Estimates, from a fitted model

For each compound: ML-estimated E_g [eV]; ML-estimated Debye temperature [K]; ML-estimated average atomic volume [Å³]; ML-estimated formation enthalpy [eV per atom]
MgCu1.63Zn0.37O3 (magnesium copper zinc oxide): 1.6 480 10.2 -1.7
Ba2CN2: 2.4 220 22 -0.8
Mn2SiOSe3: 2.6 250 21 -1.1
Fe2S3 (iron sulfide) (P-31c): 0.8 370 15.9 -0.54
intermetallic Na6Zn0.5Cd0.5Sn2: 0.59 220 29 -0.23
Na2MgSnSe4 (sodium magnesium tin selenide): 2.3 200 25 -1.0
Mn0.27Zn0.73S (manganese zinc sulfide): 3.4 310 20 -1.0
C0.6O0.4 (Fd-3m): 4.1 240 14.6 -0.25
Rb2SnNa4Cl2 (rubidium tin sodium chloride): 1.4 210 32 -1.1
CoIr3F11 (cobalt iridium fluoride): 2.3 260 12.1 -1.6
MgBi0.4Dy0.6S2Cl: 2.1 260 23 -1.7
Mg5Al6AgNO17: 4.7 670 10.7 -2.9
Dy0.96Er0.04NbO4 (dysprosium erbium niobium oxide): 4.9 430 12.4 -3.4
CsTb0.9Ho0.1HgO3: 3.2 210 19.3 -2.2
Sc0.8In0.2AlCO: 1.6 670 11.7 -1.8
YIO (P4/nmm): 4.7 220 24 -3.0
CsHg4Al5S12 (cesium mercury aluminum sulfide): 2.8 200 24 -1.0
K3Ga3Si7Se20: 2.8 200 27 -0.8
As2.5Si0.5Te4: 0.64 200 28 -0.08
Al0.08Ga1.92O3 (aluminum gallium oxide) (C2/m): 5.0 570 10.4 -2.3
In8S5.6Te9.4: 1.2 180 29 -0.43
Cr2Ag2Ru2O11 (chromium silver ruthenium oxide): 0.68 320 12.3 -1.2
CdGa4As4Se: 1.3 290 24 -0.46
GaAlWO6 (gallium aluminum tungsten oxide): 3.7 620 10.1 -2.5